Calculated results with some random noise added

The 0 state of mobile interstitial Pd in zinc-blende InP was studied in approximate r2SCAN, where its diffusion barrier (in all three dimensions) equals 0.74 eV.

Within approximate HSE06, the Be_Al-C_N complex in wurtzite AlN (remark: Be_Al–C_N(+4) may not be converged) is found to have a transition level below conduction band (+4/0) of 4.71 eV.

A nearest-neighbor pair of La on the Al site and C at an Al site in α-Al2O3 was studied in approximate HSE06 (remark: C_Al–La_Al(-5) can rearrange into a lower defect; C_Al–La_Al(-5) has rearranged away from the named sites; the host may rearrange around C_Al–La_Al(-5); C_Al–La_Al(-5) may not be converged; the host may rearrange around C_Al(-3)), where its charge-conserving binding energy for C_Al(-3) + La_Al(0) + 2 e⁻ → C_Al–La_Al(-5) equals 3.65 eV.

N at a site normally held by O with H at an interstitial site as its nearest neighbour in rhombohedral LaAlO3 [R-3c] was studied in approximate HSE06 (remark: the host may rearrange around N_O–H_i(+2)), where its binding energy for N_O(+1) + H_i(+1) → N_O–H_i(+2) equals 0.75 eV.

Within approximate HSE06, F on O's site next to a vacancy of O in A-La2O3 is found to have a binding energy (positive if they attract) (F_O(+1) + v_O(+1) → F_O–v_O(+2)) of -0.46 eV.

Within approximate r2SCAN, Ag migration by the vacancy mechanism in Pt [Fm-3m] (fcc, on Pt's site, paired with a vacancy of Pt) is found to have a migration barrier (in all three dimensions) of 1.17 eV.

Sn_Ni + V_Ni complex in Ni (fcc) was studied in approximate r2SCAN, where its migration barrier (in all three dimensions) equals 1.52 eV.

Al on the In sublattice adjacent to a single Al atom replacing In in bixbyite In2O3 [Ia-3] was studied in approximate HSE06, where its binding energy (positive if they attract) (Fermi level at the host's own trapped hole's level) equals -0.18 eV.